Compound  Space group  Case  Functional  Remark  Result
orthorhombic Mg3RuO5  Pmn2_1  -  ML-DFT-r2SCAN  -  phonon-limited resistivity at 300 K 77 μΩ cm
BeO2  P21/c  (100) surface, from the bulk band edges  ML-DFT-HSE06  -  ionization energy 8.26 eV
Ca2Si(011)/rhombohedral Al2O3(0001) junction  -  -  ML-r²SCAN+rVV10 with HSE06 band edges  -  valence offset (film less substrate) 5.64 eV
glassy 28Ta2O5·48.5SiO2·15.9Y2O3·7.6Al2O3  -  -  ML-DFT-r2SCAN  a learned potential made the glass  formation energy -3.14 eV/atom
hexagonal RbAl11O17  P6_3/mmc  (0001) face  ML-DFT-r2SCAN  -  ionization energy 4.52 eV
monoclinic ordered ZrSe0.5S1.5  C2/m  N dopant on a S site, in the growth limit that most favours this defect  ML-r²SCAN+rVV10 with HSE06 band edges  further charges may be stable  formation energy with Fermi level in mid gap 1.11 eV
hexagonal YAu2Bi  P6_3/mmc  -  ML-r²SCAN+rVV10  -  energy of formation -0.61 eV/atom
TiB2/GaN(10-10) Schottky contact  -  -  ML-r²SCAN with HSE06 band edges  this method failed a lab check  electron barrier 0.79 eV